| compound | space group | theory | max. thickness-shear k² [%] |
|---|---|---|---|
| ErGaO4 | I4122 | ML-r²SCAN+U and HSE06 | 0.1 |
| Zr4S5N2 | I4cm | ML-r2SCAN | 0.2 |